## CoF6Sc [C2/m]
ML-r2SCAN+U and HSE06 results
refractive index: 1.551

## N31PSr24W8 [Cm]
ML-r2SCAN shifted to the HSE06 gap results
onset of direct absorption at 1 per μm: 2.99 eV

## Ac3Fe2LiO9 [P-3m1]
ML-r2SCAN+U results
resistivity times mean free path: 85 ×10⁻¹⁶ Ω m²

## CaO3W [Pnma]
ML-r2SCAN shifted to the HSE06 gap results
refractive index at 589 nm (along c): 2.69

## CrRbS4Ti [P2]
ML-r2SCAN shifted to the HSE06 gap results
onset of direct absorption at 1 per μm: 1.70 eV

## MgMnAl2S4 [P2/c], Mg vacancy
ML-hybrid DFT (HSE06) results
remark: further charges may be stable
transition level below conduction band (0/-1): 1.97 eV

## Al3PdY2 [P6_3/mmc]
ML-DFT (r2SCAN) results
elastic constant (C13): 57 GPa

## F6FeGaTl [C2/c]
ML-r2SCAN+U results
distance to the next valence band of its spin: 0.006 eV

## La2LiO6V [C2]
ML-DFT (r2SCAN) results
distance to the next valence band of its spin: 0.055 eV

## BrCa2NiO3 [P4/nmm]
ML-r2SCAN+U+rVV10 results
daylight through a 10 nm film: 87.2 %

## Bi3Tl5O12 [Ia-3d]
ML-DFT (r2SCAN) results
estimated least direct gap slope with log volume: -0.86 eV

## Ag4Sn4Zr3 [I-42m]
ML-hybrid DFT (HSE06) results
estimated least direct gap with spin-orbit coupling: 0.72 eV

## hexagonal Pd2Si(0001)/NaCl-type NaH(100), fit 2
ML-r2SCAN+rVV10 with HSE06 band edges results
remark: this method failed a lab check
hole barrier: 2.97 eV

## P63/mmc Hf(10-10) on Pnma YScO3(001)
ML-r2SCAN+rVV10 with HSE06 band edges results
remark: this method failed a lab check
hole barrier: 4.32 eV

## AgAlS5Tm2 [Cmc2_1]
ML-DFT (r2SCAN) results
cohesive energy: 4.99 eV/atom

## HgBeTe2 [Pna21]
ML-DFT (r2SCAN) results
highest longitudinal phonon frequency at gamma: 457 cm-1

## Ba2F2Po [I4/mmm]
ML-r2SCAN+rVV10 results
estimated least direct gap: 2.49 eV

## orthorhombic antiperovskite Ca3OSi [Pnma], silicon-site aluminum (AlSi), defect formation energy minimized over growth conditions
ML-r2SCAN with HSE06 band edges results
remark: further charges may be stable
formation energy with Fermi level at valence band top (charge +1): 1.03 eV

## tetragonal NbAs(001) on hexagonal MnBi(10-11)
ML-r2SCAN+rVV10 results
contact potential: 0.46 eV

## AgIn5 [Cmmm]
ML-DFT (r2SCAN) results
interband ε2 (5 eV): 1.19

## tetragonal AgInSe2(110) on orthorhombic AlGaN2(100) [wurtzite (11-20)]
ML-r2SCAN+rVV10 with HSE06 band edges results
conduction offset (film less substrate): -2.31 eV

## Ag6La4PdSn3Sr3 [P4/nmm]
ML-DFT (r2SCAN) results
resistivity times mean free path: 37.5 ×10⁻¹⁶ Ω m²

## H2K2Po [C2/c]
ML-DFT (r2SCAN) results
r2SCAN gap without the coupling: 3.37 eV

## AuMg5Ni4 [P4/mmm]
ML-DFT (r2SCAN) results
plasmonic quality −ε1/ε2 at 633 nm: 0.65